Estimated by a model fitted to DFT

Compound	Symmetry	System	Theory	Result
β-Si3N4	-	C on interstitial sites with charge 0	ML-r2SCAN	migration barrier 1.1 eV
HfO2	-	N_int with charge +5, polar orthorhombic	ML-predicted r2SCAN	long-range migration barrier 0.96 eV
wurtzite BeO	-	Br in interstitial configuration in charge state +1	ML-HSE06	migration barrier 1.97 eV
ordered Si$_{0.5}$Ge$_{0.5}$	F$\bar{4}$3m, cubic	interstitial vanadium diffusion, ordered zinc-blende, q = 0	ML-DFT-HSE06	migration barrier 1.52 eV
Al2O3	C2/m	As_O bound to a nearest-neighbour O vacancy in charge state +1, θ-phase	ML-estimated r2SCAN	long-range migration barrier 3.33 eV
C	Fd-3m	As atom at an interstitial site, q = -1, diamond-cubic	surrogate HSE06	hopping barrier for long-range diffusion 4.99 eV
quartz-type GeO2	-	Fe in interstitial configuration in the +1 charge state	ML-estimated r2SCAN	energy barrier for diffusion (excluding formation) 0.19 eV
SiC	-	0 state of Ti_Si with a neighbouring V_Si, 3C	surrogate HSE06	diffusion barrier 5.55 eV
ZrO2	P42/nmc	He_i in charge state 0, tetragonal	ML-predicted r2SCAN	energy barrier for diffusion (excluding formation) 1.22 eV
Sc2O3	-	interstitial Fe atoms carrying total charge +2, bixbyite	ML-estimated r2SCAN	migration barrier 1.25 eV
CdTe	F-43m	interstitially diffusing C carrying total charge +2, zinc-blende	ML-estimated r2SCAN	energy barrier for diffusion (excluding formation) 0.75 eV
wurtzite ZnO	-	Fe_int, q = +3	ML-HSE06	migration energy 1.03 eV
Si	-	-2 state of Sb_Si with a neighbouring V_Si, diamond-cubic	ML-predicted HSE06	migration barrier 1.26 eV
In2O3	-	P_i, q = +1, bixbyite	ML-r2SCAN	activation energy for migration 1.5 eV
zinc-blende ZnTe	-	As interstitial with charge 0	ML-estimated r2SCAN	hopping barrier for long-range diffusion 0.4 eV
BAs	F-43m	interstitial O diffusion, zinc-blende, charge -2	ML-r2SCAN	migration barrier 1.78 eV